# Values estimated by a neural network for real and hypothetical materials

According to ML-r²SCAN+U, Zn$_{7}$Fe$_{2}$O$_{10}$ (zinc iron oxide) in No. 160 has an enthalpy of formation of -1.7 eV per atom. According to ML-DFT (r2SCAN), glassy 71ZnO·18.3In$_{2}$O$_{3}$·10.7SnO$_{2}$ (remark: a learned potential made the glass) has a static dielectric constant of 14. At the ML model of a dielectric-dependent hybrid + spin-orbit coupling level, a β-Ga$_{1.25}$Al$_{0.75}$O$_{3}$/β-In$_{0.25}$Al$_{0.75}$GaO$_{3}$ heterostructure, (010) orientation, at the in-plane lattice constant of β-Al$_{0.25}$In$_{0.5}$Ga$_{1.25}$O$_{3}$ (remark: this method failed a lab check) shows a valence-band edge of the first layer above that of the second layer of 0.0 eV. According to ML-r²SCAN+rVV10 with HSE06 band edges, R$\bar{3}$m Ba$_{3}$P$_{2}$O$_{8}$ (0001) with a Pm$\bar{3}$m ScPt$_{3}$ (111) overlayer, lattice match 2 (remark: this method failed a lab check) has a Schottky barrier height for electrons of 3.4 eV. According to ML-hybrid DFT (HSE06), nitrogen on the oxygen site (N$_\text{O}$) in Ge$_{8}$Se$_{7}$O in No. 2 (remark: further charges may be stable) has an acceptor level (−/0) above E$_{v}$ of 0.1 eV. According to ML-RPBE, the (20$\bar{1}$) face of intermetallic La$_{6}$NiRu$_{2}$ in No. 12 has a CH$_{3}$ adsorption energy using the revised PBE functional of Hammer, Hansen and Nørskov of 0.4 eV. According to ML-RPBE, the (3$\bar{1}$$\bar{2}$1) face of CaZnHf$_{2}$O$_{6}$ (calcium zinc hafnium oxide) in No. 148 has a RPBE adsorption energy of S of 0.6 eV. According to ML-DFT (r2SCAN), the (100) face of ferric niobate in No. 114 (from the bulk band edges) has an ionisation energy of 7.7 eV. At the ML-r²SCAN+rVV10 level, Pm-3m CoGa(110) on F-43m CuI(100), fit 2 (remark: this method failed a lab check) shows an interfacial work of separation of 1.1 J/m2. According to ML-DD-RSH-CAM, chlorine on the oxygen site (Cl$_\text{O}$) in CaAs$_{2}$O$_{6}$ in No. 9 (remark: further charges may be stable) has a donor level (0/+) above E$_{v}$ of 5.3 eV. At the ML model of the study of a defect (r²SCAN, against HSE06's band edges) level, vanadium on the silicon site in Hf$_{2}$SiN$_{4}$ in No. 74 (remark: further charges may be stable) shows a defect formation energy at mid-gap under the most favorable growth conditions of 0.6 eV. According to ML-DFT (r2SCAN), the (010) face of Ag$_{3}$AlP$_{2}$ (silver aluminum phosphide) in No. 72 has a surface energy σ of 0.5 J/m2. According to ML-r²SCAN+rVV10, glassy Ge$_{14}$P$_{11}$Te$_{35}$S$_{40}$ (remark: a learned potential made the glass) has a ΔE$_{form}$ of -0.1 eV per atom. At the ML-hybrid DFT (HSE06) level, magnetoplumbite-type Ga$_{12}$PbO$_{19}$ shows a predicted bandgap energy of 4.1 eV. According to ML-r²SCAN+rVV10, CsScCdTe$_{3}$ (cesium scandium cadmium telluride) in No. 63 has an isotropic average of the lattice thermal conductivity tensor at 300 K without isotopic disorder (phonon Boltzmann equation, r2SCAN meta-GGA) of 1.0 W/m·K. At the ML-r²SCAN+rVV10 level, TiCu3P2 in Pmn21 shows a rigidity modulus of 61 GPa. According to ML-r²SCAN+rVV10, Pr$_{5}$TaN$_{6}$ (praseodymium tantalum nitride) in No. 12 has a rigidity modulus of 103 GPa. According to ML-hybrid DFT (HSE06), silicon on the arsenic site (Si$_\text{As}$) in pyrite-type platinum diarsenide (remark: further charges may be stable) has an acceptor level (−/0) above E$_{v}$ of 0.0 eV. At the ML-DFT (r2SCAN) level, AgBiTi2O6 in Pmc21 shows a predicted bandgap energy of 2.5 eV. According to ML-r²SCAN with HSE06's shift, glassy Nb$_{0.74}$W$_{0.26}$O$_{1.913}$N$_{0.478}$ (remark: a learned potential made the glass; this method failed a lab check) has a predicted optical band gap E$_{g}$ from the Tauc plot of 3.4 eV. According to ML-DFT (r2SCAN), IrO2 on diamond(001) has an interfacial energy γ of 2.5 J/m2. At the ML-r²SCAN+rVV10 level, a film of P4$_{1}$2$_{1}$2 SiO$_{2}$ (001) on I4$_{1}$/amd YSi$_{2}$ (101) (remark: this method failed a lab check) shows an interfacial work of separation of 2.1 J/m2. According to ML-DFT (r2SCAN), YbPbSbSe$_{3}$ in No. 123 has an enthalpy of formation of -1.0 eV per atom. According to ML-r²SCAN+rVV10, NiAl (110)/La-terminated La$_{2}$SiO$_{5}$ (010) (X1 oxyorthosilicate structure) (remark: this method failed a lab check) has an interfacial work of separation of 1.0 J/m2.